Machine-learning estimates, not calculations

{"compound": "Si2N2O", "space_group": "Cmc21", "system": "B on Si's site next to interstitial Li", "method": "ML-DFT-HSE06", "remark": "shallow levels aren't counted", "donor level (+1/0) above Ev [eV]": 0.34}
{"compound": "wurtzite GaN", "space_group": "P63mc", "system": "Se on N's site next to interstitial Cu", "method": "ML-DFT-HSE06", "remark": "shallow levels aren't counted", "transition level (+2/0) above Ev [eV]": 2.57}
{"compound": "monoclinic zirconium dioxide", "space_group": "P21/c", "system": "Re dopant on a Zr site paired with an O vacancy", "method": "ML-predicted DFT-HSE06", "remark": "shallow levels aren't counted", "triple donor level (+3/+2) above Ev [eV]": 3.16}
{"compound": "alpha-quartz SiO2", "space_group": "P3221", "system": "As on Si's site next to interstitial Li", "method": "ML-DFT-HSE06", "remark": "shallow levels aren't counted", "double donor level (+2/+1) above Ev [eV]": 2.83}